Estimates, from a fitted model

For each compound: ML-estimated in-plane lattice constant [Å]; ML-estimated melting point [K]
Al1 Bi1 Br4 O1 [#82]: 9.4 600
NdCd2Si2 [I4/mmm]: 4.30 1300
As1 Nd1 Pt2 [#225]: 5.69 1800
F2 La1 [#164]: 4.68 1600
Tm$_{0.13}$La$_{0.87}$ [#194]: 4.95 1200
In1 Se8 Ta4 [#216]: 10.1 1600
F6 K1 Tb1 [#148]: 7.1 640
inverse Heusler Fe$_{2}$RuSi: 5.79 1700
Nd$_{0.42}$Sr$_{1.58}$NiO$_{4}$ [#139]: 4.87 1700
Tm$_{0.94}$Lu$_{0.06}$ [#194]: 4.39 1700
In2 Mn4 Pr1 [#139]: 7.2 1400
Cl1 Pd1 Sm1 [#189]: 6.6 1300
La3GaN [Pm-3m]: 4.98 1600
Ir1 Se6 Sr2 [#137]: 7.6 1300
Co1 Ge3 Li2 S8 [#227]: 9.4 1000
Ba1 H11 Hf2 Li1 [#87]: 6.17 1200
Cs1 F10 Sm3 [#225]: 8.6 1400
F6 In1 Na1 Rb2 [#225]: 8.8 1300
Co1 H2 Li1 O6 V2 [#122]: 7.2 1200
Fe0.98Co0.02Se [P4/nmm]: 3.79 1200
Nd$_{0.97}$Cs$_{3}$Mn$_{0.03}$F$_{6}$ [#225]: 10.0 1200
Co3 Ga1 N1 [#221]: 3.69 1400
C1 Ca1 Ge1 [#166]: 3.73 1400
Be2GeBi2O7 [P-421m]: 8.1 1300